Rough figures, taken from calculations and perturbed at random

At the approximate HSE06 level, a complex of one Si atom in place of a host Hf atom and substitutional Ca on the Hf site at nearest-neighbour separation in monoclinic HfO2 (space group P21/c) shows a binding energy of the pair in charge state -2 of 0.24 eV.